ML estimates for materials that may not exist

[ML-r²SCAN+rVV10 with HSE06 band edges] stannite Cu₂CdGeTe₄(001)/rhombohedral bismuth telluride (0001): VBM of Cu₂CdGeTe₄ relative to Bi₂Te₃ = 0.77 eV
[ML-r²SCAN with HSE06 band edges] PdGa on Ga2AsSb(110) (remark: this method failed a lab check): n-SBH = 0.19 eV
[an ML model of a learned potential] amorphous Ga25As14S42Te19: mass density = 4.02 g/cm³
[ML-DFT (r2SCAN)] Nd₂ZrC₂ (P4/mbm), (110)-oriented surface: WF = 2.69 eV
[ML-hybrid DFT (HSE06)] NiGe(PO₄)₂ (R3): clamped-ion dielectric permittivity ε(∞) = 2.88
[ML-DFT (r2SCAN)] BiW on amorphous HfO2 (remark: a learned potential made the glass): work of adhesion W_ad for rigid separation = 0.20 J/m2
[an ML model of the study of a defect (r²SCAN+rVV10, against HSE06's band edges)] MgHg₂S₃ (Imm2), point defect Li_{Mg} (remark: further charges may be stable): defect formation energy at mid-gap under the most favorable growth conditions = 0.30 eV
[ML-r²SCAN, from the Fermi surface] Sr2Ca2IrO6 (C2): mean plasma frequency = 0.48 eV
[ML-r²SCAN+rVV10] YCuS₂ (P6₃/mcm), (112̄2)-oriented surface: specific surface energy = 0.75 J/m2
[ML-DFT (r2SCAN)] Mg₂ZrSnO₆ (R3), temperature: 300: average LTC at 300 K excluding isotope scattering, from r2SCAN Boltzmann transport calculations = 10.1 W/m-K
[ML-r²SCAN+rVV10] Cs3Mg2AgBr2Cl6 (P-3m1): effective mass (holes) = 3.21 m_0
[ML-DFT (r2SCAN)] interface between La₄Rh₃ and zinc selenide (001): interface energy E_int = -1.72 J/m2
[ML-DFT (r2SCAN)] Tm₃SeS₂O₉F₃ (P2₁/c), (011)-oriented surface (remark: 4f levels left out): valence band maximum below the vacuum level = 7.34 eV
[ML-r²SCAN with HSE06's shift] amorphous Ge–Si–Sb–Se (47 at.% Ge, 10 at.% Si, 18 at.% Sb and 25 at.% Se) (remark: a learned potential made the glass; this method failed a lab check): estimated optical gap E_opt from Tauc extrapolation = 0.49 eV
[ML-DFT (r2SCAN)] ZrIr2 on Ga2AsSb(001): interface energy E_int = 0.74 J/m2
[ML-DFT (PBEsol)] ZrW₂ (P3̄m1): electron-phonon resistivity at 300 K = 12.1 μΩ cm
[ML-r²SCAN+rVV10 with HSE06 band edges] tin(IV) selenide (P3̄m1), point defect Snᵢ, at the defect's most favorable μ limit (remark: further charges may be stable): defect formation energy E^f for a mid-gap Fermi level = 0.00 eV
[ML-r²SCAN+rVV10] WC-type molybdenum phosphide (0001) deposited on cubic Sr₃SnO(100) (remark: this method failed a lab check): work per unit area to separate the interface into two free surfaces = 2.33 J/m2
[ML-DFT (r2SCAN)] Na₂AgTaW₂O₆ (Cmcm): average LTC at 300 K excluding isotope scattering, from r2SCAN Boltzmann transport calculations = 12.8 W/m-K
[ML-DFT (r2SCAN)] amorphous Si-Ba-Al-O-N (cation ratio Si:Ba:Al = 75:13:12, N/(N+O) = 0.56) (remark: a learned potential made the glass): static dielectric constant = 8.7
[ML-DFT (r2SCAN)] Pa₂Si₂O₉ (Pmmn): enthalpy of formation = -3.42 eV atom⁻¹
[ML-DFT (r2SCAN)] Re2N3 (P63/mcm): estimated band-gap energy = 0.00 eV
[ML-DFT (r2SCAN)] KMo₃Te₃ (P6₃/m): plasma frequency = 1.73 eV
[ML-DFT (r2SCAN)] crystalline Ta₃ZrN₄ on a-Al₂O₃, with 2 O/nm² at the interface (remark: a learned potential made the glass): work of adhesion W_ad for rigid separation = 1.72 J/m2